Calculated results with some random noise added

β-Si3N4, first-neighbour pair formed by the Ge-on-Si substitution and an empty N lattice site by approximate HSE06 → energy gain upon Ge_Si(0) + v_N(-1) → Ge_Si–v_N(-1) 1.13 eV
InGaZnO4 (space group P2/m), vacancy on the In site beside Al at a Zn site, an ordered alloy by approximate HSE06 (remark: Al_Zn–v_In can rearrange into a lower defect) → -1/-2 thermodynamic level (from VBM) 1.39 eV
hafnon (HfSiO4), hafnium vacancy beside a P_Si substitution by approximate HSE06 (remark: P_Si–v_Hf(-5) may not be converged; P_Si–v_Hf can rearrange into a lower defect; v_Hf(-4) may not be converged) → complex binding energy for total charge -5 -0.13 eV
monoclinic HfO2, S_O substitutional defect adjacent to interstitial O by approximate HSE06 (remark: S_O–O_i(0) has rearranged away from the named sites) → E(0/-2) − E_VBM 2.93 eV
SnO, Cr on interstitial sites carrying total charge +1, tetragonal, unpaired electrons: 3 by approximate r2SCAN (remark: If the spin changes on the way, to 5 unpaired electrons, the barrier in r2SCAN could be as low as 1.24 eV; If the spin changes on the way, to 5 unpaired electrons, the barrier in HSE06 could be as low as 1.06 eV) → migration barrier (within the (0 0 1) plane) 2.12 eV
α-Al2O3, Cl on O's site next to a vacancy of O by approximate HSE06 → defect-pair binding energy for Cl_O(+1) + v_O(-1) → Cl_O–v_O(0) 1.34 eV
wurtzite AlN, Hf on Al's site next to interstitial N by approximate HSE06 → binding energy (positive if they attract) (Fermi level at mid-gap) 1.55 eV
wurtzite GaN (space group P63mc), F occupying one N site directly beside a single Al atom replacing Ga by approximate HSE06 → binding energy with pair and constituents neutral 0.05 eV